At the ML-HSE06 level, MgCu2Sn3GeS10 (space group Amm2) shows an estimated band-gap energy of 1.44 eV.
According to ML-HSE06, Nd2MgSe4 (space group Fd-3m) (remark: 4f levels left out) has an estimated band-gap energy of 1.90 eV.